Ta8Pd [I4/mmm, tetragonal]; ML-r²SCAN; states at Fermi level: 0.79 per eV per atom